Neural-network predictions for materials that may not exist (not simulated directly)

Calculations on Sr3La12Zr10S22 (space group P-4m2) with ML-r2SCAN+rVV10 yield a plasma energy of 3.01 eV.